Q: What does ML-r²SCAN on a learned potential's paths give for interstitial Mg diffusion in chalcopyrite SnMgP₂ (ion charge: 2, path: the easiest)?
A: The migration energy is 0.80 eV.